1. Al0.8125Ga0.1875P/Al0.375Ga0.625P on In0.25Ga0.75P(001): ML-HSE06 with spin–orbit coupling (remark: this method failed a lab check) CBM of the second layer relative to the first layer 0.21 eV
2. glassy Hf13.2Al11.4Si8.2Sc2.9O64.3: ML-r²SCAN (remark: a learned potential made the glass) total dielectric constant (electronic + ionic) 11.4
3. Na solute in Au at 600 K: ML-r²SCAN free energy of grain boundary segregation -0.24 eV
4. La4GeBiN(0 1 0) surface (Cmcm, No. 63): an ML model of the study of adsorption in HSE06 (starting from r²SCAN's structures) H adsorption energy (HSE06) -0.38 eV
5. GeS (001) (Pnma)/CdAs2O6 (10-12) (P-31m) junction: ML-r²SCAN+rVV10 with HSE06 band edges VBM of the film relative to the substrate 3.39 eV
6. CsRbP2Bi2 (P3m1, No. 156): ML-r²SCAN+rVV10 estimated VBM–CBM gap 0.00 eV
7. InYV2O8(1 0 0) surface (I-4m2, No. 119), from the bulk band edges: ML-r²SCAN ionization potential (IP) 8.14 eV
8. glassy Si24Al6.4Ta3.4O66.2: an ML model of a learned potential mass density (ρ) 2.75 g/cm^3
9. Nb3Os contact to InAs (110): ML-r²SCAN with HSE06 band edges (remark: this method failed a lab check) n-SBH -0.45 eV
10. LaAgSe2 (P2/m, No. 10): ML-r²SCAN+rVV10 bulk modulus K 48.8 GPa
11. PrP5O14 (I41/a, No. 88): ML-r²SCAN0 formation energy from the elements -2.59 eV/atom
12. SrGaTaS5 (C2/c, No. 15), W on the Ta site: ML-r²SCAN with HSE06 band edges (remark: further charges may be stable) (+1/0) defect level above the top of the valence band 1.13 eV
13. CuC2S2O6F6 (P-1, No. 2): ML-r²SCAN+rVV10 and HSE06 electronic dielectric constant 2.25
14. Tl2Hg(SeO3)2 (R-3m, No. 166): ML-r²SCAN+U (remark: without LO-TO splitting) highest optical phonon frequency at Γ 764 1/cm
15. B7AsOs8 (C2/m, No. 12), single B ↔ Os site swap, charge: 0: ML-r²SCAN formation energy of a pair of neighbouring anti-site defects 4.00 eV
16. Ba2YV3O11 (P21/c): ML-r²SCAN estimated VBM–CBM gap 3.85 eV
17. glassy Te23Hf5.3Si5O66.7: ML-r²SCAN (remark: a learned potential made the glass) total dielectric constant (electronic + ionic) 16.0
18. amorphous ZrO2/Au3Ni interface: ML-r²SCAN (remark: a learned potential made the glass) unrelaxed work of adhesion 0.84 J m⁻²
19. Na (110) on TiC (110): ML-r²SCAN+rVV10 (remark: this method failed a lab check) work of separation W_sep 1.58 J m⁻²
20. BiMoO4 (C2/c, No. 15): ML-r²SCAN, quasi-harmonic to first order average linear CTE at 300 K (r2SCAN) 10.6 ×10⁻⁶ K⁻¹
21. EuMnSbF (P4/nmm, No. 129), at 300 K: ML-r²SCAN monoisotopic lattice thermal conductivity 3.7 W m⁻¹ K⁻¹
22. Tl4RaSe7(0 0 1) surface (Pmn21, No. 31), from the bulk band edges: ML-HSE ionization potential (IP) 4.94 eV
23. In0.625Al0.375As0.625Sb0.375/Al0.6875Ga0.3125As0.625Sb0.375 on GaSb(001): ML-HSE06 with spin–orbit coupling (remark: this method failed a lab check) VBM of the first layer relative to the second layer -0.02 eV
24. CsH2S3 (P1, No. 1): ML-r²SCAN+rVV10 bulk modulus K 11.3 GPa
25. RbNa2PO4 (Pmn21, No. 31): ML-DD-r²SCANH estimated VBM–CBM gap 8.57 eV
26. Ni (Cmce, No. 64), dilute Zr impurity: ML-r²SCAN+rVV10 solution enthalpy referenced to the pure solute element -0.72 eV
27. Ti4NiCu (I422): ML-r²SCAN shear modulus μ 29.5 GPa
28. Sn5O2(PO4)2 (P-1): ML-r²SCAN (remark: without LO-TO splitting) highest optical phonon frequency at Γ 1087 1/cm
29. W2Ag (Pbcn, No. 60), W vacancy (v_{W}) diffusion, path: the easiest: ML-r²SCAN on a learned potential's paths migration barrier Em 1.91 eV
30. Pt2ScInTe5 (I4/mcm, No. 140): ML-r²SCAN+rVV10 bulk modulus K 47.1 GPa
31. InxGa1−xAs (x = 0.6875)/HgxZn1−xSe (x = 0.5) heterojunction (substrate: GaP(110)): ML-HSE06 with spin–orbit coupling (remark: this method failed a lab check) VBM of the first layer relative to the second layer 0.60 eV
32. RbTmO2 (0001) (R-3m) covered by Nb3Te4 (10-10) (P63/m), coincidence cell 2: ML-r²SCAN+rVV10 (remark: this method failed a lab check) work of separation W_sep 0.38 J m⁻²